crystal & symmetry & functional & r2SCAN-BTE orientationally averaged lattice thermal conductivity at 300 K in the isotopically pure limit [W/(m·K)] \\
\hline
iron arsenide (FeAs$_4$) & C2/m, monoclinic & ML-r²SCAN & 26.5 \\